Q: What does an ML model of a dielectric-dependent hybrid + SOC give for β-Al0.25In0.25Ga1.5O3/β-Al1.5Ga0.5O3 on β-Al0.25Ga1.75O3(001) (remark: this method failed a lab check)?
A: The valence band offset Ev(first layer) − Ev(second layer) is 0.31 eV.

Task: estimate the ML model of a dielectric-dependent hybrid + SOC result for K0.5Ag0.5Ta0.75Nb0.25O3/NaSbO3 on Ba0.5Pb0.5TiO3(001) (remark: this method failed a lab check).
Answer: valence band offset Ev(first layer) − Ev(second layer) 0.82 eV

Task: estimate the ML model of a dielectric-dependent hybrid + SOC result for β-Sc0.5Ga1.5O3/β-Al1.25In0.5Ga0.25O3 on β-Al2O3(001) (remark: this method failed a lab check).
Answer: valence band offset Ev(first layer) − Ev(second layer) 0.02 eV

Q: What does an ML model of a dielectric-dependent hybrid + SOC give for the Sr0.5Pb0.5Zr0.75Ti0.25O3/KTaO3 heterojunction (substrate: SrTiO3(001)) (remark: this method failed a lab check)?
A: The valence band offset Ev(first layer) − Ev(second layer) is 1.28 eV.

Q: What does an ML model of a dielectric-dependent hybrid + SOC give for the β-Al0.5Ga1.5O3/β-Al1.5In0.5O3 heterojunction (substrate: β-Al0.25In0.25Ga1.5O3(010)) (remark: this method failed a lab check)?
A: The valence band offset Ev(first layer) − Ev(second layer) is 0.34 eV.

Task: estimate the ML model of a dielectric-dependent hybrid + SOC result for the PbZrO3/BaHf0.75Sn0.25O3 heterojunction (substrate: SrZr0.5Sn0.5O3(001)) (remark: this method failed a lab check).
Answer: valence band offset Ev(first layer) − Ev(second layer) 1.22 eV

Q: What does an ML model of a dielectric-dependent hybrid + SOC give for the NaSbO3/SrHf0.25Ge0.75O3 heterojunction (substrate: La0.5Bi0.5AlO3(001)) (remark: this method failed a lab check)?
A: The valence band offset Ev(first layer) − Ev(second layer) is -0.91 eV.

Task: estimate the ML model of a dielectric-dependent hybrid + SOC result for Ba0.5Pb0.5HfO3/PbSnO3 on BaZr0.75Hf0.25O3(001) (remark: this method failed a lab check).
Answer: valence band offset Ev(first layer) − Ev(second layer) -0.07 eV

Q: What does an ML model of a dielectric-dependent hybrid + SOC give for Ba0.5Sr0.5HfO3/YLuO3 on GdScO3(001) (remark: this method failed a lab check)?
A: The valence band offset Ev(first layer) − Ev(second layer) is -0.93 eV.

Q: What does an ML model of a dielectric-dependent hybrid + SOC give for K0.5Na0.5NbO3/SrHf0.5Ti0.5O3 on K0.5Na0.5TaO3(001) (remark: this method failed a lab check)?
A: The valence band offset Ev(first layer) − Ev(second layer) is 0.21 eV.

Q: What does an ML model of a dielectric-dependent hybrid + SOC give for the Ba0.5Pb0.5TiO3/Sr0.5Pb0.5HfO3 heterojunction (substrate: SrSnO3(001)) (remark: this method failed a lab check)?
A: The valence band offset Ev(first layer) − Ev(second layer) is -0.06 eV.

Task: estimate the ML model of a dielectric-dependent hybrid + SOC result for KTaO3/AgTaO3 on BaSnO3(001) (remark: this method failed a lab check).
Answer: valence band offset Ev(first layer) − Ev(second layer) -0.39 eV

Task: estimate the ML model of a dielectric-dependent hybrid + SOC result for the Ba0.5Sr0.5TiO3/KTa0.5Nb0.5O3 heterojunction (substrate: SrSnO3(001)) (remark: this method failed a lab check).
Answer: valence band offset Ev(first layer) − Ev(second layer) 0.24 eV

Q: What does an ML model of a dielectric-dependent hybrid + SOC give for the β-Al0.75Ga1.25O3/β-Al0.75In0.25GaO3 heterojunction (substrate: β-Al0.5Ga1.5O3(010)) (remark: this method failed a lab check)?
A: The valence band offset Ev(first layer) − Ev(second layer) is -0.01 eV.

Q: What does an ML model of a dielectric-dependent hybrid + SOC give for the Na0.5Ag0.5TaO3/CaSnO3 heterojunction (substrate: YInO3(001)) (remark: this method failed a lab check)?
A: The valence band offset Ev(first layer) − Ev(second layer) is 1.08 eV.

Task: estimate the ML model of a dielectric-dependent hybrid + SOC result for the β-Al1.25In0.25Ga0.5O3/β-Al0.5Ga1.5O3 heterojunction (substrate: β-Al0.25Ga1.75O3(010)) (remark: this method failed a lab check).
Answer: valence band offset Ev(first layer) − Ev(second layer) -0.21 eV

Task: estimate the ML model of a dielectric-dependent hybrid + SOC result for the NaSbO3/SrZr0.5Sn0.5O3 heterojunction (substrate: Ba0.5Ca0.5TiO3(001)) (remark: this method failed a lab check).
Answer: valence band offset Ev(first layer) − Ev(second layer) -0.20 eV

Q: What does an ML model of a dielectric-dependent hybrid + SOC give for the PbZrO3/PbHfO3 heterojunction (substrate: PrScO3(001)) (remark: this method failed a lab check)?
A: The valence band offset Ev(first layer) − Ev(second layer) is 0.06 eV.

Q: What does an ML model of a dielectric-dependent hybrid + SOC give for the Sr0.5Ca0.5ZrO3/K0.5Ag0.5Ta0.75Sb0.25O3 heterojunction (substrate: SrSnO3(001)) (remark: this method failed a lab check)?
A: The valence band offset Ev(first layer) − Ev(second layer) is -0.45 eV.

Task: estimate the ML model of a dielectric-dependent hybrid + SOC result for the K0.5Na0.5Ta0.25Nb0.75O3/K0.5Ag0.5Ta0.25Sb0.75O3 heterojunction (substrate: Ba0.5Ca0.5ZrO3(001)) (remark: this method failed a lab check).
Answer: valence band offset Ev(first layer) − Ev(second layer) 0.10 eV

Task: estimate the ML model of a dielectric-dependent hybrid + SOC result for the β-Al0.75Ga1.25O3/β-Al1.5In0.5O3 heterojunction (substrate: β-AlGaO3(001)) (remark: this method failed a lab check).
Answer: valence band offset Ev(first layer) − Ev(second layer) 0.10 eV

Task: estimate the ML model of a dielectric-dependent hybrid + SOC result for the β-AlIn0.25Ga0.75O3/β-Al1.5In0.5O3 heterojunction (substrate: β-Al0.5In0.5GaO3(010)) (remark: this method failed a lab check).
Answer: valence band offset Ev(first layer) − Ev(second layer) 0.18 eV

Task: estimate the ML model of a dielectric-dependent hybrid + SOC result for the LaAl0.25In0.75O3/Ba0.5Sr0.5TiO3 heterojunction (substrate: LaAl0.25In0.75O3(001)) (remark: this method failed a lab check).
Answer: valence band offset Ev(first layer) − Ev(second layer) -0.26 eV

Q: What does an ML model of a dielectric-dependent hybrid + SOC give for the YScO3/Ba0.5Sr0.5Hf0.25Ti0.75O3 heterojunction (substrate: KNbO3(001)) (remark: this method failed a lab check)?
A: The valence band offset Ev(first layer) − Ev(second layer) is -0.11 eV.